Estimated by a model fitted to DFT

Compound; Theory; Remark; Work of separation [J/m²]
R-3m Ti5Al2C3(0001) on R-3c LaAlO3(11-20); ML-r²SCAN+rVV10; this method failed a lab check: work of separation; 2.52
cubic SrMnO3(111) grown on orthorhombic Si2N2O(110); ML-r²SCAN+rVV10; -; 2.38
cubic Nb3Ge(110) grown on cubic Au(111); ML-r²SCAN+rVV10; -; 3.78
rhombohedral PtCoO2(01-12) grown on orthorhombic TaB(001); ML-r²SCAN+rVV10; -; 3.55
cubic Mo(110) grown on rhombohedral RbDyS2(10-11); ML-r²SCAN+rVV10; this method failed a lab check: work of separation; 1.39
cubic ScRh3(110) grown on orthorhombic HfGe2(010); ML-r²SCAN+rVV10; -; 4.7
Bi(0001) on LaPO4(001) (monazite structure); ML-r²SCAN+rVV10; this method failed a lab check: a work of adhesion's change between two substrates; 0.33
hexagonal HfB2(11-20) grown on cubic CuAu3(100); ML-r²SCAN+rVV10; -; 3.62